VSi2/CdSe(000-1) was studied in ML-r2SCAN with HSE06 band edges (remark: this method failed a lab check), where its Φ_Bn equals 0.06 eV.

Within ML-r2SCAN with HSE06 band edges, V4As3/CdZnTe2(110) (remark: this method failed a lab check) is found to have a Φ_Bn of 0.67 eV.

VH2/AlSb(001) was studied in ML-r2SCAN with HSE06 band edges (remark: this method failed a lab check), where its Φ_Bn equals 0.82 eV.

Pd3Sn/ZnO(000-1) was studied in ML-r2SCAN with HSE06 band edges (remark: this method failed a lab check), where its Φ_Bn equals 0.44 eV.

Within ML-r2SCAN with HSE06 band edges, LaPd5/Ge(110) (remark: this method failed a lab check) is found to have a Φ_Bn of 0.65 eV.

RhSb/Si(111) was studied in ML-r2SCAN with HSE06 band edges (remark: this method failed a lab check), where its Φ_Bn equals 0.59 eV.

Within ML-r2SCAN with HSE06 band edges, La4Rh3/AlN(10-10) (remark: this method failed a lab check) is found to have a Φ_Bn of 2.63 eV.

Within ML-r2SCAN with HSE06 band edges, Pt2Te3 on 6H-SiC(000-1) (remark: this method failed a lab check) is found to have a Φ_Bn of 1.30 eV.

Within ML-r2SCAN with HSE06 band edges, MoN/ZnO(10-10) (remark: this method failed a lab check) is found to have a Φ_Bn of 0.16 eV.

Within ML-r2SCAN with HSE06 band edges, ZrRu/Si(111) (remark: this method failed a lab check) is found to have a Φ_Bn of 0.34 eV.

Within ML-r2SCAN with HSE06 band edges, Zr3Cu4Si2/AlGaN2(0001) (remark: this method failed a lab check) is found to have a Φ_Bn of 1.13 eV.

CoAl/Ge(110) was studied in ML-r2SCAN with HSE06 band edges (remark: this method failed a lab check), where its Φ_Bn equals 0.49 eV.